Surrogate-model predictions

Task: estimate the ML-estimated HSE06 result for substitutional Be on the Al site in the first coordination shell of C substituting for O in corundum (Al2O3).
Answer: binding energy for E_F pinned at the valence band's top 2.14 eV

Q: What does ML-HSE06 give for Ca on the Y sublattice in the first coordination shell of As substituting for Y in bixbyite Y2O3?
A: The reaction energy gain for As_Y(0) + Ca_Y(-1) → As_Y–Ca_Y(-1) is 0.21 eV.

Task: estimate the ML-predicted HSE06 result for Br on N's site next to interstitial C in β-Si3N4 [P63/m].
Answer: binding energy of the complex formed via Br_N(0) + C_i(-2) → Br_N–C_i(-2) 1.3 eV

Q: What does ML-estimated HSE06 give for a complex of Be on the Si site and C substituting for Si in diamond cubic Si [Fd-3m]?
A: The binding energy at E_F = the valence band's top is 0.15 eV.

Q: What does surrogate HSE06 give for La at a Ti site beside substitutional I on the O sublattice in rutile TiO2?
A: The pair binding energy (I_O(+1) + La_Ti(-1) → I_O–La_Ti(0)) is 0.15 eV.

Q: What does estimated HSE06 give for the nearest-neighbour pair of the K_Zr substitutional defect and an interstitial Mn atom in monoclinic ZrO2?
A: The binding energy for all-neutral constituents is 6.07 eV.

Q: What does ML-HSE06 give for the Cl_N-Ta_Al pair in w-AlN?
A: The binding energy (positive if they attract) (Cl_N(0) + Ta_Al(0) → Cl_N–Ta_Al(0)) is 1.95 eV.

Task: estimate the surrogate HSE06 result for the As_O-Ti_Hf complex in Hf0.5Zr0.5O2 in hafnia's polar orthorhombic form, with Hf and Zr in alternate (001) planes.
Answer: binding energy (attraction positive) for As_O(-1) + Ti_Hf(0) → As_O–Ti_Hf(-1) 0.72 eV

Q: What does surrogate HSE06 give for the Na_Ga-F_i pair in wurtzite GaN?
A: The binding energy (positive if they attract) (Na_Ga(-2) + F_i(-1) → Na_Ga–F_i(-3)) is -0.28 eV.

Task: estimate the ML-estimated HSE06 result for a complex of As replacing a Ge atom and Ca at a Ge site in rutile GeO2 [P42/mnm].
Answer: binding energy of the complex formed via As_Ge(+1) + Ca_Ge(+1) → As_Ge–Ca_Ge(+2) 0.22 eV

Q: What does estimated HSE06 give for Pd on C's site next to interstitial O in diamond?
A: The binding energy of the pair in charge state +1 is 2.43 eV.

Task: estimate the estimated HSE06 result for a Hf atom occupying a Sn site paired with substitutional P on the O sublattice in rutile SnO2 [P42/mnm].
Answer: binding energy (positive if they attract) (between neutral defects) -0.09 eV

Q: What does ML-HSE06 give for Hf on Ga's site next to La on Ga's site in zinc-blende GaAs [F-43m]?
A: The fixed-charge binding energy (q = +1) is 0.05 eV.

Q: What does surrogate HSE06 give for C on O's site next to Ge on Cu's site in cuprite Cu2O?
A: The energy released by the reaction C_O(-1) + Ge_Cu(+1) → C_O–Ge_Cu(0) is 1.5 eV.

Q: What does ML-predicted HSE06 give for a nearest-neighbor pair of Sc at a Zn site and S at an O site in wurtzite ZnO?
A: The neutral binding energy is -0.22 eV.

Task: estimate the ML-predicted HSE06 result for the nearest-neighbour pair of Sc at a site normally held by Ga and a single P atom replacing Ga in zinc-blende GaP.
Answer: charge-neutral pair binding energy 0.22 eV